Output of a DFT surrogate for possibly hypothetical materials (not calculations):

LaPtZnGa2 [P4/nmm] | ML-r2SCAN meta-GGA | plasma frequency ω_p: 4.7 eV